Output of a DFT surrogate for materials that may not exist (not simulated directly)

formula	theory	density [g/cm³]
Si<sub>48</sub>Se<sub>24</sub>Sb<sub>14</sub>Te<sub>10</sub>Ga<sub>4</sub> glass	an ML model of a learned potential	4.10
Sc<sub>2</sub>O<sub>3</sub>-doped SiO<sub>2</sub> glass (17.6 mol% Sc<sub>2</sub>O<sub>3</sub>)	an ML model of a learned potential	2.56
amorphous Si54La33Y13 oxynitride with 6% N	an ML model of a learned potential	4.25
amorphous Te19Sb7Se74	an ML model of a learned potential	4.72
TeO<sub>2</sub>-TiO<sub>2</sub>-Ta<sub>2</sub>O<sub>5</sub> glass (26.8 mol% TiO<sub>2</sub> and 3.1 mol% Ta<sub>2</sub>O<sub>5</sub>, balance TeO<sub>2</sub>)	an ML model of a learned potential	4.70
SiO<sub>2</sub>-MgO-Al<sub>2</sub>O<sub>3</sub> glass (21.1 mol% MgO and 5.3 mol% Al<sub>2</sub>O<sub>3</sub>, balance SiO<sub>2</sub>)	an ML model of a learned potential	2.36
amorphous As72Sc21Al7 oxide	an ML model of a learned potential	3.55
Se<sub>57</sub>S<sub>22</sub>Ge<sub>21</sub> glass	an ML model of a learned potential	3.49
Te<sub>56</sub>Ge<sub>44</sub> glass	an ML model of a learned potential	5.47
Si-Y-Al-O-N glass (cation ratio Si:Y:Al = 50:39:11, N/(N+O) = 0.12)	an ML model of a learned potential	3.68
Al<sub>2</sub>O<sub>3</sub>-SiO<sub>2</sub>-TiO<sub>2</sub> glass (21.5 mol% SiO<sub>2</sub> and 13.2 mol% TiO<sub>2</sub>, balance Al<sub>2</sub>O<sub>3</sub>)	an ML model of a learned potential	2.90
SiO<sub>2</sub>-La<sub>2</sub>O<sub>3</sub>-Al<sub>2</sub>O<sub>3</sub> glass (14.7 mol% La<sub>2</sub>O<sub>3</sub> and 13.5 mol% Al<sub>2</sub>O<sub>3</sub>, balance SiO<sub>2</sub>)	an ML model of a learned potential	3.37